Output of a DFT surrogate for possibly hypothetical materials:

Calculations on C2H4O4S [P21/c] with ML-r2SCAN+rVV10 yield a predicted band-gap energy of 5.55 eV.
Calculations on orthorhombic potassium gadolinium hafnium oxide (KGdHfO4) [No. 63] with ML-r2SCANh yield a predicted band-gap energy of 5.03 eV.